Estimated by a model fitted to DFT

Fm-3m TaN(100) on Pm-3m ThRh3(100)
functional: estimated r2SCAN+rVV10
work of separation: 4.1 J/m2

Fm-3m ScSe(100) on Fm-3m Ir(110)
functional: estimated r2SCAN+rVV10
work of separation: 3.4 J/m2

Cmcm CaAg(111) on Pm-3m LaPb3(110)
functional: estimated r2SCAN+rVV10
work of separation: 1.3 J/m2

Im-3m V(111) on Pm-3m RuAl(100)
functional: estimated r2SCAN+rVV10
work of separation: 7.3 J/m2

Fm-3m ZrB12(100) on Pm-3m HoTl(110)
functional: estimated r2SCAN+rVV10
work of separation: 3 J/m2

C2/c GdNbO4(110) on Pmn2_1 Cu2HgSiS4(010)
functional: estimated r2SCAN+rVV10
work of separation: 0.6 J/m2

P6/mmm YCo5(0001) on Pm-3m LaPd3(100)
functional: estimated r2SCAN+rVV10
work of separation: 3.6 J/m2

Ta(110) on YSi(111) (CrB structure)
functional: estimated r2SCAN+rVV10
remark: this method has passed no lab check, and failed one on pairs that react
work of separation: 3.2 J/m2

P63/mmc Hf(10-11) on P42/mnm TiO2(110)
functional: estimated r2SCAN+rVV10
remark: this method failed a lab check: work of separation
work of separation: 3.4 J/m2

I-4 ZnAl2Se4(001) on Cmcm Sr3Sn2O7(100)
functional: estimated r2SCAN+rVV10
work of separation: 1.1 J/m2

I4/mcm Ta2Ni(110) on Pm-3m ScAl3(111)
functional: estimated r2SCAN+rVV10
work of separation: 4.5 J/m2

Pm-3m Ti3AlC(111) on P4/mmm FeNi(001)
functional: estimated r2SCAN+rVV10
work of separation: 4.7 J/m2

R-3m RbTbSe2(10-14) on R-3 ZnPdF6(0001)
functional: estimated r2SCAN+rVV10
work of separation: 1.2 J/m2

Pm-3m FeCo(110) on Pnma GdScO3(001)
functional: estimated r2SCAN+rVV10
remark: this method failed a lab check: work of separation
work of separation: 2.1 J/m2

P4/nmm HfSiS(001) on P42/mnm NiF2(100)
functional: estimated r2SCAN+rVV10
remark: this method failed a lab check: work of separation
work of separation: 0.4 J/m2

P-6m2 NbN(10-12) on Im-3m W(111)
functional: estimated r2SCAN+rVV10
work of separation: 4.8 J/m2

Pm-3m YZn(100) on P4_2/mnm MgF2(101)
functional: estimated r2SCAN+rVV10
remark: this method failed a lab check: work of separation
work of separation: 1.1 J/m2

P4_2/ncm AuBr(001) on Pa-3 MgSe2(100)
functional: estimated r2SCAN+rVV10
work of separation: 0.2 J/m2

Cu3Au(111) on TiO2(101) (anatase type)
functional: estimated r2SCAN+rVV10
remark: this method failed a lab check: a work of adhesion's change between two substrates
work of separation: 0.7 J/m2

I4/mcm Ba3TiS5(001) on Pm-3m CsCl(110)
functional: estimated r2SCAN+rVV10
work of separation: 0.5 J/m2

Pm-3m BaNbO3(111) on Fm-3m Li2Se(111)
functional: estimated r2SCAN+rVV10
remark: this method failed a lab check: work of separation
work of separation: 1 J/m2

Pm-3m ScPd3(100) on R-3m Ba2NF(10-14)
functional: estimated r2SCAN+rVV10
remark: this method failed a lab check: work of separation
work of separation: 1.9 J/m2

Pm-3m Po(100) on Fm-3m RbI(100)
functional: estimated r2SCAN+rVV10
remark: this method failed a lab check: work of separation
work of separation: 0.3 J/m2

Fddd SrN6(001) on Fm-3m NaBr(100)
functional: estimated r2SCAN+rVV10
work of separation: 0.3 J/m2

Fm-3m Au(100) on I41/amd Mo2N(100)
functional: estimated r2SCAN+rVV10
work of separation: 3.1 J/m2

Fm-3m MgO(100) on I-43m Ca4Al6O13(100)
functional: estimated r2SCAN+rVV10
work of separation: 0.8 J/m2

Fm-3m TaC(100) on R-3c Al2O3(01-12)
functional: estimated r2SCAN+rVV10
remark: this method failed a lab check: work of separation
work of separation: 1 J/m2

I4/mcm Mo5Ge3(100) on I4/mmm HfH2(112)
functional: estimated r2SCAN+rVV10
work of separation: 2.3 J/m2

I4/mmm Bi2O2Se(103) on P4mm PbTiO3(100)
functional: estimated r2SCAN+rVV10
work of separation: 1.2 J/m2

F-43m CuI(110) on Pnma LaYO3(110)
functional: estimated r2SCAN+rVV10
work of separation: 0.5 J/m2

C2/m Nb6C5(11-1) on Fm-3m Rh(111)
functional: estimated r2SCAN+rVV10
work of separation: 4.2 J/m2

Pm-3m MgPd(110) on Cmcm BaZnOS(110)
functional: estimated r2SCAN+rVV10
remark: this method failed a lab check: work of separation
work of separation: 1.5 J/m2